Approximate values: calculated results with some random noise added.

Density functional theory with approximate r2SCAN+rVV10 puts the unrelaxed work of separation for Cu(110)/phosphorene monolayer (remark: the sheet didn't stay whole) at 1.34 J/m².
In this work, the unrelaxed work of separation for a Mo3Au gate on a-Al2O3 (remark: a learned potential made the glass) at the approximate r2SCAN level is about 1.11 J/m².
If you need the unrelaxed work of separation for Hf(0001)/MoSSe monolayer (S side down), approximate r2SCAN+rVV10 gives 3.6 J/m².
We consider RhTe2/GaTe monolayer, for which the approximate r2SCAN+rVV10 unrelaxed work of separation is about 0.14 J/m².
